Machine-learned estimates follow: all values approximate what the named method would give, and none is a calculation or measurement. Some random noise has been added.

At the surrogate HSE level, the capture energy (drop in energy on adding one neutral interstitial to the neutral cluster) for one Mn atom in an interstitial position held at a vacancy decorated with one As on adjacent substitutional sites in germanium is 4.1 eV.
Method: surrogate HSE; property: E_bind (neutral defects, positive means attraction); structure: a gold substitutional on germanium neighboring a calcium substitutional on silicon (Au_Ge–Ca_Si) in zinc-blende SiGe (long-range-ordered alloy); value: 1.7 eV.
Surrogate HSE predicts the binding energy (positive if they attract) (between neutral defects) for a nearest-neighbor S$_\text{i}$–Zn$_\text{i}$ pair in Si to be 0.9 eV.
This section concerns Si containing interstitial Ti attached to the Sb2V cluster (remark: all defects neutral), whose interstitial-to-cluster binding energy in surrogate HSE is about 1.9 eV.
For Br on Ge's site next to Mg on Si's site in zinc-blende SiGe (F-43m, an ordered alloy), surrogate HSE gives the binding energy (positive if they attract) (between neutral defects) as about 3.1 eV.
The surrogate HSE data give the stepwise interstitial binding energy for interstitial Li attached to the SnV complex in Ge (germanium) (remark: all defects neutral) as 1.3 eV.
The entry for the defect in Si made by adding an interstitial Ni atom to a vacancy with three Ge on neighbouring lattice sites records the surrogate HSE interstitial trapping energy (energy before capture minus energy after, neutral charge states throughout) as 3.38 eV.
Question: For the dopant-decorated vacancy Sb2V in diamond-cubic Ge (Fd-3m) after capturing an interstitial Cl atom, what is the interstitial trapping energy (energy before capture minus energy after, neutral charge states throughout) in surrogate HSE? Answer: about 2.52 eV.
The association energy (> 0 is attractive) for neutral pair from neutral constituents for a vacancy of Ge next to Se on Ge's site in zinc-blende SiGe (F-43m, an ordered alloy), according to surrogate HSE, is 2.44 eV.
The association energy (neutral pair from neutral constituents, positive means attraction) that surrogate HSE assigns to a pair made of substitutional sodium on the silicon site and substitutional zirconium on the silicon site in zincblende SiGe (ordered alloy structure) is about 1.7 eV.
Here the binding energy E_b for neutral pair from neutral constituents (energy released on pairing) for F on Ge's site next to Mn on Si's site in zinc-blende SiGe (F-43m, an ordered alloy) is given by surrogate HSE as 2.23 eV.
For the Sr_Ge–Pt_Ge complex in α-germanium, the E_bind (neutral defects, isolated defects minus complex) at the surrogate HSE level of theory is 1.5 eV.
Evaluating the attachment energy (one extra neutral interstitial joining a neutral cluster, positive if bound) for the complex formed when a single Mn interstitial joins a single Al2V defect in Ge with surrogate HSE gives 2.7 eV.
Going by surrogate HSE, the association energy for neutral pair from neutral constituents (positive means attraction) for Pd_Ge-Hf_i in α-Ge should be 1.65 eV.
For reference, the surrogate HSE binding energy (positive if they attract) (between neutral defects) for a nearest-neighbor Hf_i–Mn_i pair in germanium (Ge) is 1.8 eV.
